These calculated values have been blurred a little, so none is exact

## sapphire (Al2O3), La on Al's site next to interstitial Cu
approximate HSE06 results
remark: La_Al–Cu_i(+2) is lower with its parts further apart
transition level above valence band (+2/+1): 2.86 eV